Estimates for ideal, clean interfaces

Compound  Functional  Remark  Work of separation [J/m²]
Pm-3m HoTl(111) on P312 SrGeTeO6(0001)  ML-estimated r²SCAN+rVV10  this method failed a lab check: work of separation  2.51
Pm-3m TiTc(100) on Pa-3 ZnSe2(110)  ML-estimated r²SCAN+rVV10  this method failed a lab check: work of separation  3.26
CuAlS2(110) (I-42d)/CaTiO3(001) (Pnma) interface  ML-estimated r²SCAN+rVV10  -  1.32
YH2(110) (Fm-3m)/NaNO3(10-11) (R-3c) interface  ML-estimated r²SCAN+rVV10  this method failed a lab check: work of separation  1.24
R-3c Ni3C(11-23) on Pm-3n Nb3Ge(100)  ML-estimated r²SCAN+rVV10  -  4.46
Nb3Pt(100) (Pm-3n)/La2SiO5(100) (P21/c) interface  ML-estimated r²SCAN+rVV10  this method failed a lab check: work of separation  2.02
RuSb2(010) (Pnnm)/ZnWO4(110) (P2/c) interface  ML-estimated r²SCAN+rVV10  -  0.84
Cmcm BaPd(010) on F-43m InSb(110)  ML-estimated r²SCAN+rVV10  this method failed a lab check: work of separation  1.12
Nb2Se(001) (C2/m)/P(010) (Cmce) interface  ML-estimated r²SCAN+rVV10  this method failed a lab check: work of separation  0.81
RuO2(101) (P42/mnm)/Ta2Te3(20-1) (C2/m) interface  ML-estimated r²SCAN+rVV10  -  0.47
PtSe2(0001) (P-3m1)/Rb2PbCl6(111) (Fm-3m) interface  ML-estimated r²SCAN+rVV10  this method failed a lab check: work of separation  0.31
ScAl3(100) (Pm-3m)/ScPO4(110) (I41/amd) interface  ML-estimated r²SCAN+rVV10  this method failed a lab check: work of separation  0.79